Within ML-r²SCAN, ordered Mg0.5Cd0.5BeF4(100) (space group I-4m2, #119) is found to have an ionisation energy of 9.59 eV.